Machine-learning estimates, not calculations

Compound  Theory  Work of separation [J/m²]
Cmc21 BaMgF4(010) on F-43m ZnSe(100)  estimated r2SCAN+rVV10  0.45
film of PrH<sub>2</sub> (111) on PdTe (10-10)  estimated r2SCAN+rVV10  1.37